Crystal & Space group & Case & Functional & Remark & Result \\
\hline
AuGdAs$_2$ & P$\bar{1}$ & - & ML-r²SCAN & - & modulus of rigidity (G) 37.0 GPa \\
Be$_{0.5}$Hf$_{0.5}$O$_{0.91}$N$_{0.39}$ on 4H-SiC & - & - & ML-r²SCAN with hybrid band edges & a learned potential made the glass; this method failed a lab check & conduction band offset (insulator minus the semiconductor) 0.54 eV \\
In$_{0.6875}$Al$_{0.3125}$As$_{0.5}$P$_{0.5}$/InAlAs (In fraction 0.3125) on a (110) In$_{0.25}$Ga$_{0.75}$As substrate & - & - & ML-HSE06 + spin-orbit coupling & this method failed a lab check & conduction band offset (second layer relative to the first layer) 0.24 eV \\
Ag$_2$GeSeS$_2$ (010) surface & Imm2 & from the bulk band edges & ML-HSE & - & ionisation energy 5.81 eV \\
Gd4BrO12F & P-31c & - & ML-r²SCAN & - & predicted band-gap energy 2.21 eV \\
Cs2NaYBr6 & I4/m & - & ML-r²SCAN+rVV10 & - & effective mass of electrons 2.06 m₀ \\
Ca2Tl2Te2Se5 & P3m1 & - & ML-HSE & - & ion-clamped dielectric constant 9.4 \\
WC & P6$_3$/mmc & - & ML-r²SCAN+rVV10, from the Fermi surface & - & ⟨ω$_p$⟩ 3.97 eV \\
Cu$_3$Sn(001)/HfPdSn(110) interface & - & - & ML-r²SCAN+rVV10 with HSE06 band edges & this method failed a lab check & Schottky barrier height for electrons 0.17 eV \\
YS$_2$ & C2/c & missing Y atom ($\mathrm{V_{Y}}$) & ML-r²SCAN+rVV10 with HSE06 band edges & further charges may be stable & (0/-) thermodynamic transition level above the valence band edge 0.75 eV \\
AlGa$_3$N$_4$ & Pm & O substitutional on N ($\mathrm{O_{N}}$) & ML-HSE & further charges may be stable & (+/0) thermodynamic transition level above the valence band edge 3.70 eV \\
In$_3$Sc$_2$YSe$_6$ & C2/m & Zr substitutional on Y ($\mathrm{Zr_{Y}}$) & ML-DD-RSH-CAM & further charges may be stable & (+/0) thermodynamic transition level above the valence band edge 0.33 eV \\
Ca$_5$Au$_3$/4H-SiC(000$\bar{1}$) Schottky junction & - & - & ML-r²SCAN with HSE06 band edges & this method failed a lab check & Schottky barrier height for electrons 2.24 eV \\
InZrRu$_2$ & P4/mmm & neutral missing Zr atom ($\mathrm{V_{Zr}}$), under zirconium-rich conditions & ML-r²SCAN & - & E$_f$ 5.00 eV \\
a-Ba$_{0.67}$La$_{0.33}$O$_{0.57}$N$_{0.396}$ & - & - & ML-r²SCAN+rVV10 & a learned potential made the glass & ρ 5.44 g/cm³ \\
La4MnCu2Si5Ge2 & P-3m1 & - & ML-r²SCAN & - & predicted band-gap energy 0.00 eV \\